Crystal  Space group  Case  Method  Remark  Result
ordered V₃Sb₀.₂P₁₂.₈  C2, no. 5  vanadium interstitial, growth conditions most conducive to defect formation  ML-r2SCAN+rVV10 with HSE06 band edges  further charges may be stable  formation energy with Fermi level in mid gap 1.92 eV
Rh₂O₃(100) on BeO(101̄0)  -  -  ML-r2SCAN+rVV10  this method failed a lab check  work of separation 1.52 J/m²
a-SiO₂/(Cs,W)Ox/a-HfO₂ (Cs:W = 75:25 in the interlayer)  -  -  ML-r²SCAN  a learned potential made the glass; this method failed a lab check; the HfO2 is largely crystalline  threshold shift -1.724 V
amorphous zinc-silicon-hydrogen (14 at.% Zn, 67 at.% Si and 19 at.% H, density 2.388 g/cm³)  -  -  ML-r2SCAN+rVV10  a learned potential made the glass  Young's modulus 105 GPa
YP₂Al₂₀  Fd3̄m, no. 227  (Al_P + P_Al) defect complex, charge: 0  ML-r²SCAN  -  energy to exchange two nearby atoms 1.10 eV
HfCr₂  Cmcm, no. 63  -  ML-r²SCAN  -  plasma frequency 2.32 eV
Ge₂TaO₆  P3̄1m, no. 162  -  ML-r²SCAN  -  predicted band gap 0.00 eV
(101̄1) SrSi₂ surface  P6/mmm, no. 191  -  ML-r2SCAN+rVV10  -  work function 3.54 eV